Cr6Si2GeO12 (space group Cmce) by ML-HSE06 => high-frequency dielectric constant 3.95
Nb2NiIr5 (space group Amm2), (010) slab by ML-RPBE => CO adsorption energy using the revised PBE functional of Hammer, Hansen and Nørskov -1.88 eV
P-3m1 MgAl2C2(10-11) on P212121 BeO2H2(001), fit 2 by ML-r²SCAN+rVV10 with HSE06 band edges => valence-band offset (film minus the substrate) 4.89 eV
PdPtSe3 (space group P2/c), (010) surface by ML-r²SCAN+rVV10 => vacuum work function 5.49 eV
RbCrF4 (space group P-62m) by ML-HSE06 => predicted E_g 5.23 eV
Th2Cu4B4Te2S11 (space group P63/mmc) by ML-r²SCAN => m_e* 1.31 m_0
Bi(0001)/NiGe(210) interface by ML-r²SCAN+rVV10 (remark: this method failed a lab check) => interface separation energy 0.93 J m-2
TiRh4SnSb2 (space group I4/mmm) by ML-r²SCAN => shear modulus G 54 GPa